Values estimated by a neural network for known or invented materials.

| formula | functional | remark | electron barrier [eV] |
|---|---|---|---|
| 1L SnS contacted by Nb(110) | ML-r²SCAN+rVV10 with HSE06 band edges | this method failed a lab check | 0.94 |
| 1L WSSe (Se side down) contacted by TaN(100) | ML-r²SCAN+rVV10 with HSE06 band edges | this method failed a lab check | 0.43 |
| 1L MoSSe (Se side down) contacted by Cd(0001) | ML-r²SCAN+rVV10 with HSE06 band edges | this method failed a lab check | 0.49 |
| 1L MoSSe (Se side down) contacted by Mo(111) | ML-r²SCAN+rVV10 with HSE06 band edges | this method failed a lab check | 0.78 |
| 1L SnS contacted by In(101) | ML-r²SCAN+rVV10 with HSE06 band edges | this method failed a lab check | 0.76 |
| 1L TiS3 contacted by Sn(100) | ML-r²SCAN+rVV10 with HSE06 band edges | this method failed a lab check | 0.23 |
| monolayer MoSe2 on Cd(0001) | ML-r²SCAN+rVV10 with HSE06 band edges | this method failed a lab check | 0.38 |
| 1L BiOBr contacted by AuIn2(111) | ML-r²SCAN+rVV10 with HSE06 band edges | this method failed a lab check | -0.41 |
| 1L WSSe (Se side down) contacted by ZrSiTe | ML-r²SCAN+rVV10 with HSE06 band edges | this method failed a lab check | 1.62 |
| monolayer ZrNCl on Ir(110) | ML-r²SCAN+rVV10 with HSE06 band edges | this method failed a lab check | 0.12 |
| 1L MoSSe (S side down) contacted by Hf(0001) | ML-r²SCAN+rVV10 with HSE06 band edges | this method failed a lab check | 0.80 |
| 1L PdS2 contacted by Ga(010) | ML-r²SCAN+rVV10 with HSE06 band edges | this method failed a lab check | 0.63 |
| 1L Bi2Se3 contacted by V(110) | ML-r²SCAN+rVV10 with HSE06 band edges | this method failed a lab check | -0.40 |
| 1L HfS2 contacted by Os(10-10) | ML-r²SCAN+rVV10 with HSE06 band edges | this method failed a lab check | 0.56 |
| 1L SnS contacted by Mo(111) | ML-r²SCAN+rVV10 with HSE06 band edges | this method failed a lab check | 0.75 |
| 1L GaSe contacted by NiAl(110) | ML-r²SCAN+rVV10 with HSE06 band edges | this method failed a lab check | 1.03 |